Properties predicted by machine learning for real and hypothetical materials (not simulated directly)

[an ML model of a dielectric-dependent hybrid with spin–orbit coupling] β-Al0.75In0.5Ga0.75O3/β-(Al0.125Ga0.875)2O3 heterojunction on a (010) β-Al1.5In0.5O3 substrate (remark: this method failed a lab check): VBO (β-Al0.75In0.5Ga0.75O3 − β-Al0.25Ga1.75O3) = 0.02 eV
[an ML model of a dielectric-dependent hybrid with spin–orbit coupling] Ba0.5Sr0.5Zr0.25Hf0.75O3/SrZr0.25Hf0.75O3 heterojunction on a (001) BaSn0.5Ge0.5O3 substrate (remark: this method failed a lab check): VBO (Ba0.5Sr0.5Zr0.25Hf0.75O3 − SrZr0.25Hf0.75O3) = 0.06 eV
[an ML model of a dielectric-dependent hybrid with spin–orbit coupling] Ba0.5Sr0.5HfO3/strontium hafnate heterojunction on a (001) PbHfO3 substrate (remark: this method failed a lab check): VBO (Ba0.5Sr0.5HfO3 − SrHfO3) = 0.04 eV
[an ML model of a dielectric-dependent hybrid with spin–orbit coupling] silver antimonate/Ba0.5Sr0.5Sn0.5Ti0.5O3 heterojunction on a (001) CaTiO3 substrate (remark: this method failed a lab check): VBO (AgSbO3 − Ba0.5Sr0.5Sn0.5Ti0.5O3) = 0.94 eV
[an ML model of a dielectric-dependent hybrid with spin–orbit coupling] potassium tantalate/strontium stannate heterojunction on a (001) YSc0.25In0.75O3 substrate (remark: this method failed a lab check): VBO (KTaO3 − SrSnO3) = 0.48 eV
[an ML model of a dielectric-dependent hybrid with spin–orbit coupling] SrZr0.25Ti0.75O3/LaAl0.5Lu0.5O3 heterojunction on a (001) Ba0.5Pb0.5SnO3 substrate (remark: this method failed a lab check): VBO (SrZr0.25Ti0.75O3 − LaAl0.5Lu0.5O3) = -0.03 eV
[an ML model of a dielectric-dependent hybrid with spin–orbit coupling] strontium zirconate/barium stannate heterojunction on a (001) BiLuO3 substrate (remark: this method failed a lab check): VBO (SrZrO3 − BaSnO3) = 0.04 eV
[an ML model of a dielectric-dependent hybrid with spin–orbit coupling] BiAlO3/SrZr0.5Sn0.5O3 heterojunction on a (001) AgNbO3 substrate (remark: this method failed a lab check): VBO (BiAlO3 − SrZr0.5Sn0.5O3) = 1.22 eV
[an ML model of a dielectric-dependent hybrid with spin–orbit coupling] potassium tantalate/silver antimonate heterojunction on a (001) Ba0.5Ca0.5SnO3 substrate (remark: this method failed a lab check): VBO (KTaO3 − AgSbO3) = -0.70 eV
[an ML model of a dielectric-dependent hybrid with spin–orbit coupling] lanthanum lutetium oxide/lead metastannate heterojunction on a (001) SrHfO3 substrate (remark: this method failed a lab check): VBO (LaLuO3 − PbSnO3) = -0.14 eV
[an ML model of a dielectric-dependent hybrid with spin–orbit coupling] PbTiO3/K0.5Ag0.5Ta0.75Sb0.25O3 on KTaO3(001) (remark: this method failed a lab check): VBO (PbTiO3 − K0.5Ag0.5Ta0.75Sb0.25O3) = 1.14 eV
[an ML model of a dielectric-dependent hybrid with spin–orbit coupling] lanthanum aluminate/potassium tantalate heterojunction on a (001) La0.5Bi0.5Ga0.75In0.25O3 substrate (remark: this method failed a lab check): VBO (LaAlO3 − KTaO3) = 0.23 eV